Note that the room-temperature ML-estimated lattice part of the thermal conductivity of CoSi$_{0.8}$Ge$_{0.2}$ (P2$_{1}$3, cubic) is 7.6 W/(m K).